Estimates from a network trained on simulations for materials that may not exist

ML-r2SCAN+rVV10 with HSE06 band edges predicts that ML antimonene contacted by Ru(10-10) (remark: this method failed a lab check) has an E_c − E_F at the interface of 0.96 eV.
ML-r2SCAN+rVV10 with HSE06 band edges predicts that ML SnO contacted by Pd(111) (remark: this method failed a lab check) has an E_c − E_F at the interface of 1.89 eV.
ML-r2SCAN+rVV10 with HSE06 band edges predicts that ML ZrSe2 contacted by IrO2(110) (remark: this method failed a lab check) has an E_c − E_F at the interface of 0.71 eV.
ML-r2SCAN+rVV10 with HSE06 band edges gives ML BiOCl contacted by CuZn(110) (remark: this method failed a lab check) an E_c − E_F at the interface of -0.12 eV.